Properties predicted by machine learning for materials that may not exist (not first-principles results)

1. Si-Zn-Ge-O glass (cation ratio Si:Zn:Ge = 87:8:5): ML-r2SCAN+rVV10 (remark: a learned potential made the glass) modulus of elasticity 63 GPa
2. LuBa2O3Br (space group P4/nmm): ML-r²SCAN (remark: without LO-TO splitting) maximum zone-center phonon frequency (no LO-TO splitting) 594 cm-1
3. YF3 (space group Pnma), S_F, under the most favorable growth conditions for the defect: ML-r2SCAN with HSE06 band edges (remark: further charges may be stable) formation energy with the Fermi level at midgap 2.8 eV
4. V (110) in contact with B-terminated VB2 (0001): ML-r2SCAN+rVV10 (remark: this method failed a lab check) work of separation W_sep 6.3 J/m2
5. IrCu3 (space group Pm-3m), (111) surface: ML-r²SCAN γ_surf 1.7 J/m2
6. hafnium zirconium silicon scandium oxide glass (Hf0.47Zr0.23Si0.21Sc0.09O1.955): ML-r2SCAN+rVV10 (remark: a learned potential made the glass) modulus of elasticity 125 GPa
7. Be15MgO16 (space group P-4m2), temperature: 300: ML-r²SCAN isotropic average of the lattice thermal conductivity tensor at 300 K without isotopic disorder (phonon Boltzmann equation, r2SCAN meta-GGA) 110 W m-1 K-1
8. CoAlSrBa8Ge3 (space group P3m1): ML-r²SCAN E_form -0.3 eV atom⁻¹
9. LiBiP2Se6 (space group R-3): ML-HSE06 optical dielectric constant 7.2
10. Fd-3m CoCr2O4(111) on 4H SiC(10-10): ML-r2SCAN+rVV10 with HSE06 band edges valence-band offset (film minus the substrate) -0.7 eV
11. La3YTe6 (space group Pnnm): ML-r2SCAN+rVV10 isotropic average of the lattice thermal conductivity tensor at 300 K without isotopic disorder (phonon Boltzmann equation, r2SCAN meta-GGA) 1.3 W m-1 K-1
12. Ir(111) on LaAlO3(11−20) (rhombohedral perovskite structure): ML-r2SCAN+rVV10 with HSE06 band edges electron injection barrier 2.1 eV